Estimates, from a fitted model

Columns: ML-estimated band gap [eV]; ML-estimated Debye temperature [K]; ML-estimated volume per atom [Å³]
TmAs2BiO8, 3.7, 374, 13.2
Sr2.75Pb0.25GeO5, 4.1, 363, 15.4
Ga1.4Sb0.6Se0.06, 0.64, 224, 24
RbSnYbS4, 2.0, 193, 27
KSbPtS3, 1.6, 176, 25
BaMn2V2S8, 0.9, 276, 21
Na2Zn(SO3)2, 5.5, 382, 13.1
Cs3P, 1.1, 108, 43